Estimates from a network trained on simulations for known or invented materials

According to ML-r2SCAN+U, tetragonal RuBr4 (space group No. 88) has a shear modulus G of 7.6 GPa.
According to ML-r2SCAN+rVV10, the (10-13) hexagonal Cs2Cu surface (space group No. 194) has an E_vac − EF of 2.01 eV.
According to an ML model of a dielectric-dependent hybrid + SOC, the La0.5Bi0.5LuO3/NaTa0.25Sb0.75O3 heterojunction, pseudomorphic on SrSnO3(001) (remark: this method failed a lab check) has a valence band offset (La0.5Bi0.5LuO3 relative to NaTa0.25Sb0.75O3) of 1.43 eV.
According to an ML model of a learned potential, amorphous Si-Y-O-N (cation ratio Si:Y = 83:17, N/(N+O) = 0.4) has a specific mass of 3.13 g/cm³.
According to ML-r2SCAN with HSE06 band edges, In on Cd's site in Cd4BeS5 (space group I-4) (in the growth that favours it most) (remark: further charges may be stable) has a formation energy with the Fermi level at midgap of -0.43 eV.
According to an ML model of the study of adsorption in HSE06 (starting from r2SCAN's structures), the (100) tetragonal Cr2B surface (space group No. 140) has an Ead of H using HSE06 of -1.18 eV.
According to ML-r2SCAN+rVV10 with HSE06 band edges, a Sr3GeO(010)/TiO2(112) [I41/amd] junction has a valence band offset (Sr3GeO relative to TiO2) of 3.58 eV.
At the ML-DFT (r2SCAN) level, trigonal Y4MgIn5 (space group No. 157) shows an ωp of 2.92 eV.
At the ML-r2SCAN+rVV10 level, C2H4Cl2Pt (space group P-1) shows a bulk elastic modulus of 12.3 GPa.
According to ML-DFT (r2SCAN), Cd on amorphous ZrO2 (remark: a learned potential made the glass; this method failed a lab check) has an effective metal work function of 3.86 eV.
At the ML-r2SCAN+U+rVV10 level, monoclinic K2VCr2Br10Cl2 (space group No. 5) shows a mh of 5.0 m₀.
At the ML-DFT (r2SCAN) level, monoclinic SrPt2P2 (space group No. 14) shows an ωp of 2.82 eV.
According to ML-r2SCAN with HSE06 band edges, the point defect C(P) in monoclinic BaCuSi2P3 (space group No. 11) (in the growth regime where the defect forms most readily) (remark: further charges may be stable) has a formation energy with the Fermi level at midgap of 2.43 eV.
At the ML-hybrid DFT (HSE06) level, orthorhombic Na2KInP2 (space group No. 72) shows an estimated energy gap of 1.68 eV.
At the ML-DFT (r2SCAN) level, the point defect V(Ir)⁰ in trigonal FeRhIr (space group No. 156) (Ir-rich regime) shows a formation enthalpy of 1.55 eV.
According to ML-DFT (r2SCAN), an YB2 contact on CdSe(0001) has an interface energy of -0.61 J/m^2.
At the ML-r2SCAN with HSE06 band edges level, a Ti3Sb contact on AlSb(001) (remark: this method failed a lab check) shows a Schottky barrier Φn of 0.99 eV.
At the ML-r2SCAN+rVV10 with HSE06 band edges level, a film of Os(0001) on Ga2O3(01−12) (corundum type) shows a Schottky barrier Φn of 1.53 eV.
According to ML-hybrid DFT (HSE06), Gd7Ti5O20 (space group Pmc21) has an estimated energy gap of 1.62 eV.
At the ML-r2SCAN+rVV10 level, the Pd(110)/monolayer TiS3 junction shows an unrelaxed work of adhesion of 1.84 J/m^2.
According to ML-r2SCAN+rVV10, monoclinic In2SnO5 (space group No. 15) has a bulk elastic modulus of 178 GPa.
According to ML-DFT (r2SCAN), amorphous Ni–Zr–Ti (42 at.% Ni, 37 at.% Zr and 21 at.% Ti) (remark: a learned potential made the glass) has a gravimetric density of 6.97 g/cm³.
According to ML-r2SCAN+rVV10 with HSE06 band edges, the Zn(0001)/monolayer MoSi2N4 junction (remark: this method failed a lab check) has a Schottky barrier Φn of 0.35 eV.
At the ML-HSE06 + SOC level, the Zn0.75Cd0.25S0.1875Se0.125Te0.6875/Cd0.3125Mg0.6875S0.625Se0.375 heterojunction, pseudomorphic on Zn0.625Cd0.375Se(001) (remark: this method failed a lab check) shows a valence band offset (Zn0.75Cd0.25S0.1875Se0.125Te0.6875 relative to Cd0.3125Mg0.6875S0.625Se0.375) of 1.65 eV.